ZrPtCuSi2 (I-4m2) was studied in ML-r2SCAN, where its elastic shear modulus equals 79 GPa.
K2Na3V3O10 (C2/c) was studied in ML-r2SCAN, where its average electron effective mass equals 13.4 m_e.
Within ML-r2SCAN, the (120) MgZn2CrN4 surface (Pmn21) is found to have a VBM depth below vacuum of 4.93 eV.
an orthorhombic Cu2CdGeS4(010)/rhombohedral Bi2Te2S(0001) junction was studied in ML-r2SCAN+rVV10 (remark: this method failed a lab check), where its work per unit area to separate the interface into two free surfaces equals 0.28 J m⁻².
LaMgRhGa2 (P4/nmm) was studied in ML-r2SCAN, where its bare plasma frequency ω_pl equals 4.01 eV.
Within an ML model of a dielectric-dependent hybrid+SOC, BaTiO3/Sr0.5Pb0.5Sn0.75Ti0.25O3 on KTaO3(001) (remark: this method failed a lab check) is found to have a barrier height for holes going from the first layer to the second layer of -0.47 eV.
NaCaMgCrSi4O12 (C2) was studied in ML-r2SCAN+U, where its estimated band gap equals 3.70 eV.
Y2GeS5 (Imm2) (temperature: 300) was studied in ML-r2SCAN, where its isotope-pure κ_ph at T = 300 K, averaged over directions (BTE, r2SCAN) equals 2.87 W/mK.